Values estimated by a neural network for materials that may not exist (not simulated directly)

When glassy Ge0.25Sb0.04Se0.71 is calculated with ML-r2SCAN+rVV10 (remark: a learned potential made the glass), the density ρ is 4.22 g/cm³.
We ran ML-r2SCAN on a learned potential's paths on Va_Si migration in cubic Si7Ta (space group Im-3m, no. 229) (path: the easiest) and found that its migration barrier is 0.31 eV.
When the junction between SrHf0.25Ge0.75O3 and K0.5Ag0.5TaO3 grown on BaTiO3(001) is calculated with an ML model of a dielectric-dependent hybrid + SOC (remark: this method failed a lab check), the band offset CBM(K0.5Ag0.5TaO3) − CBM(SrHf0.25Ge0.75O3) is -0.57 eV.
When the GeSb2Te4 bilayer is calculated with ML-r2SCAN+rVV10 (remark: this method failed a lab check), the work of adhesion is 0.328 J/m².
We ran ML-DFT-r2SCAN on an isolated Mo solute atom in hexagonal Ba (space group P63/mmc, no. 194) and found that its dissolution energy from the elemental solute is 1.94 eV.
We ran ML-r2SCAN+rVV10 on orthorhombic Na2NiS4Ta (space group Fddd, no. 70) and found that its average electron effective mass is 9.5 m0.
When a neutral vacant N site (Va_N) in tetragonal N14ScV7Zr4 (space group P42/nmc, no. 137) (nitrogen chemical potential at its upper limit) is calculated with ML-DFT-r2SCAN, the defect formation enthalpy ΔH_f is 0.74 eV.
We ran ML-DFT-r2SCAN on a neutral vacant N site (Va_N) in hexagonal MoN2Ni (space group P63/mmc, no. 194) (nitrogen chemical potential at its upper limit) and found that its defect formation enthalpy ΔH_f is 1.87 eV.